{"compound": "ordered In0.25Ga0.75P", "space_group": "P-43m", "system": "temperature: 300", "method": "ML-DFT-r2SCAN", "mean κ_lat at room temperature with no phonon–isotope scattering (r2SCAN phonon BTE) [W/m·K]": 63}
{"compound": "MgGeOsO5", "space_group": "C2/c", "method": "ML-r2SCAN+rVV10", "mean κ_lat at room temperature with no phonon–isotope scattering (r2SCAN phonon BTE) [W/m·K]": 7}
{"compound": "Hg4SnGeSe6S2", "space_group": "Amm2", "system": "at 300 K", "method": "ML-r2SCAN+rVV10", "κ_lat without phonon-isotope scattering [W/m·K]": 0.4}
{"compound": "ordered Hg0.25Zn0.75S", "space_group": "P3_1", "system": "at 300 K", "method": "ML-r2SCAN+rVV10", "κ_lat without phonon-isotope scattering [W/m·K]": 3.2}